Estimates for ideal, clean interfaces

According to ML-estimated r2SCAN+rVV10, Im-3m Ta(111) on F-43m CuBr(111)A (remark: this method failed a lab check: work of separation) has a work of separation of 2.7 J/m².
According to ML-estimated r2SCAN+rVV10, CdUO4(010) with a BaO(100) overlayer has a work of separation of 0.5 J/m².
At the ML-estimated r2SCAN+rVV10 level, TaON(11-1) with a RhSi(100) overlayer (remark: this method failed a lab check: work of separation) shows a work of separation of 1.6 J/m².
At the ML-estimated r2SCAN+rVV10 level, Ir(001)/NiSi2(110) (remark: this method has passed no lab check, and failed one on pairs that react) shows a work of separation of 4.9 J/m².
At the ML-estimated r2SCAN+rVV10 level, Pm-3m TiRu(110) on Fd-3m NdPt2(110) shows a work of separation of 3.9 J/m².
At the ML-estimated r2SCAN+rVV10 level, Ca(111)/SrHfO3(001) (remark: this method failed a lab check: a work of adhesion's change between two substrates) shows a work of separation of 1.4 J/m².
According to ML-estimated r2SCAN+rVV10, Pbcn W2C(010) on R3m CsGeI3(11-20) (remark: this method failed a lab check: work of separation) has a work of separation of 1.6 J/m².
At the ML-estimated r2SCAN+rVV10 level, Na2Te(110) with a Hf2Ge(101) overlayer (remark: this method failed a lab check: work of separation) shows a work of separation of 0.8 J/m².
At the ML-estimated r2SCAN+rVV10 level, Au(111) with a TiB(001) overlayer shows a work of separation of 3.4 J/m².
At the ML-estimated r2SCAN+rVV10 level, Pd(001)/Nb2C(01−12) (remark: this method has passed no lab check, and failed one on pairs that react) shows a work of separation of 4.2 J/m².
At the ML-estimated r2SCAN+rVV10 level, WSi2(001) with a TiN(100) overlayer shows a work of separation of 1.6 J/m².
According to ML-estimated r2SCAN+rVV10, CoSi(111) with a Tb(10-11) overlayer has a work of separation of 3.9 J/m².
At the ML-estimated r2SCAN+rVV10 level, CaMg2Sb2(10-11) with a PtSi(011) overlayer (remark: this method failed a lab check: work of separation) shows a work of separation of 1.2 J/m².
At the ML-estimated r2SCAN+rVV10 level, LaPt2(100) with a Ni3Sn4(100) overlayer shows a work of separation of 2.6 J/m².
According to ML-estimated r2SCAN+rVV10, Ba3Nb2O8(0001) with a MgSiAs2(100) overlayer has a work of separation of 1.2 J/m².
According to ML-estimated r2SCAN+rVV10, InAs(111)A with a BaO2(110) overlayer has a work of separation of 0.6 J/m².
According to ML-estimated r2SCAN+rVV10, Ta3N5(001) with a Ru(10-10) overlayer (remark: this method failed a lab check: work of separation) has a work of separation of 2.8 J/m².
According to ML-estimated r2SCAN+rVV10, RhSi(110) with a Co2B(101) overlayer has a work of separation of 4.1 J/m².
At the ML-estimated r2SCAN+rVV10 level, ZrGe(110) with a Nb3B2(110) overlayer shows a work of separation of 3.3 J/m².
At the ML-estimated r2SCAN+rVV10 level, IrAs3(110) with a Pt(111) overlayer (remark: this method failed a lab check: work of separation) shows a work of separation of 2.9 J/m².
At the ML-estimated r2SCAN+rVV10 level, CuAu(101)/NiGe(210) (remark: this method has passed no lab check, and failed one on pairs that react) shows a work of separation of 2.2 J/m².
At the ML-estimated r2SCAN+rVV10 level, SrNbO3(010) with a body-centered cubic W(110) overlayer shows a work of separation of 2.8 J/m².
According to ML-estimated r2SCAN+rVV10, FePd(101) with a Zr3AlN(010) overlayer has a work of separation of 4.1 J/m².
At the ML-estimated r2SCAN+rVV10 level, LaVO4(001) with a Mo(100) overlayer (remark: this method failed a lab check: work of separation) shows a work of separation of 2.1 J/m².
At the ML-estimated r2SCAN+rVV10 level, PdSe2(001) with a BaSnO3(100) overlayer shows a work of separation of 0.7 J/m².
At the ML-estimated r2SCAN+rVV10 level, InSb(110) with a PrH2(110) overlayer (remark: this method failed a lab check: work of separation) shows a work of separation of 1.1 J/m².
At the ML-estimated r2SCAN+rVV10 level, P63/mmc Ti2InN(0001) on Im-3m Nb(110) shows a work of separation of 4.7 J/m².
At the ML-estimated r2SCAN+rVV10 level, Cmce Ga(001) on Fm-3m YB12(100) shows a work of separation of 2.1 J/m².
According to ML-estimated r2SCAN+rVV10, P4/mmm CuAu(001) on P213 RuSi(100) (remark: this method failed a lab check: work of separation) has a work of separation of 3.5 J/m².
According to ML-estimated r2SCAN+rVV10, BaO2(001) with a PrPt2(100) overlayer (remark: this method failed a lab check: work of separation) has a work of separation of 2.1 J/m².
According to ML-estimated r2SCAN+rVV10, Pmmn Cu3Ge(001) on Fm-3m HfN(100) has a work of separation of 2.2 J/m².
At the ML-estimated r2SCAN+rVV10 level, Ti3O(10-11) with a Nb3Pt(100) overlayer shows a work of separation of 4.4 J/m².